Estimated by a model fitted to DFT

ML-r2SCAN+rVV10 run on MgAu(110) (Pm-3m)/MgWO4(010) (P2/c) junction (remark: this method failed a lab check: work of separation) finished: work of separation W_sep = 0.73 J m⁻²
ML-r2SCAN+rVV10 run on P63/mmc Ta2AlC(0001) on Fm-3m RbH(110) (remark: this method failed a lab check: work of separation) finished: work of separation W_sep = 0.57 J m⁻²
ML-r2SCAN+rVV10 run on Be(0001) on MgTiO3(10−14) (ilmenite structure) (remark: this method failed a lab check: a work of adhesion's change between two substrates) finished: work of separation W_sep = 1.07 J m⁻²
ML-r2SCAN+rVV10 run on ZrGe2(021) (Cmcm)/Dy(10-10) (P63/mmc) junction finished: work of separation W_sep = 2.66 J m⁻²
ML-r2SCAN+rVV10 run on KCl(100) (Fm-3m)/TlF3(010) (Pnma) junction finished: work of separation W_sep = 0.44 J m⁻²
ML-r2SCAN+rVV10 run on Pd2Ge(10-10) (P-62m)/Zr2Si(101) (I4/mcm) junction finished: work of separation W_sep = 3.5 J m⁻²
ML-r2SCAN+rVV10 run on ThRh3(111) (Pm-3m)/TiSi2(010) (Fddd) junction finished: work of separation W_sep = 4 J m⁻²
ML-r2SCAN+rVV10 run on AgMg(110) on Al-ended LiAlO2(101) (γ-LiAlO2 structure) (remark: this method failed a lab check: a work of adhesion's change between two substrates) finished: work of separation W_sep = 1.58 J m⁻²
ML-r2SCAN+rVV10 run on Pt(100) (Fm-3m)/TiO(001) (C2/m) junction finished: work of separation W_sep = 4.35 J m⁻²
ML-r2SCAN+rVV10 run on Li(110) on lithium niobate-type LiNbO3(11−20) (remark: this method failed a lab check: a work of adhesion's change between two substrates) finished: work of separation W_sep = 1.69 J m⁻²
ML-r2SCAN+rVV10 run on Pm-3m HoMg(110) on P4/mmm NbIr(110) finished: work of separation W_sep = 3.47 J m⁻²
ML-r2SCAN+rVV10 run on MoS2(0001) (P63/mmc)/AlInAs2(112) (P-4m2) [zincblende (110)] junction finished: work of separation W_sep = 0.25 J m⁻²
ML-r2SCAN+rVV10 run on Ta(110) (Im-3m)/Cr3C2(001) (Pnma) junction finished: work of separation W_sep = 5.78 J m⁻²
ML-r2SCAN+rVV10 run on Nb3S4(10-10) (P63/m)/Mo5Si3(100) (I4/mcm) junction finished: work of separation W_sep = 2.3 J m⁻²
ML-r2SCAN+rVV10 run on ErAs(100) (Fm-3m)/RuS2(100) (Pa-3) junction (remark: this method failed a lab check: work of separation) finished: work of separation W_sep = 1.54 J m⁻²
ML-r2SCAN+rVV10 run on W(100) (Pm-3n)/SrCO3(101) (Pnma) junction (remark: this method failed a lab check: work of separation) finished: work of separation W_sep = 1.26 J m⁻²